Approximate values from a learned model for possibly hypothetical materials.

[ML-r2SCAN, quasi-harmonic to first order] Al2Ta6O11 (P-3m1): mean linear thermal expansion at 300 K by r2SCAN = 3.9 10⁻⁶/K
[ML-r2SCAN] AgAu5Sn (P4/mmm): formation energy = -0.01 eV per atom
[ML-r2SCAN+rVV10] bilayer NbMn2Te3 (remark: this method failed a lab check): work of separation = 0.329 J/m²
[ML-r2SCAN with HSE06 band edges] Au2B4O13 (P21/c), oxygen-site nickel, defect formation energy minimized over growth conditions (remark: further charges may be stable): formation energy with Fermi level in mid gap = 3.23 eV
[ML-r2SCAN+rVV10] Cr(110) on Ca-ended CaSnO3(010) (remark: this method failed a lab check): work of separation = 1.43 J/m²
[ML-r2SCAN] LaAl3S6 (P21/m): mean lattice thermal conductivity with one isotope of each element at 300 K by the Boltzmann equation in r2SCAN = 2.46 W/(m K)
[ML-r2SCAN with HSE06 band edges] TiNi3/AlP(110) (remark: this method failed a lab check): electron barrier = 0.68 eV
[ML-r2SCAN] Mg2Ti2Zn5Cu2Ni2Au7 (P63mc): predicted band gap = 0.00 eV
[ML-r2SCAN] Hf5Ga3 (11-22) surface (P63/mcm): work function = 3.94 eV
[ML-r2SCAN with HSE06 band edges] NaCuZrS3 (Cmcm), F on S's site, in the growth that favours it most (remark: further charges may be stable): formation energy with Fermi level in mid gap = 0.87 eV
[an ML model of a learned potential] glassy Ge24Si8Sb7Se61: density = 4.22 g/cm³
[ML-r2SCAN+rVV10] ZnPt6Si2 (310) surface (C2/m): surface energy = 1.82 J/m²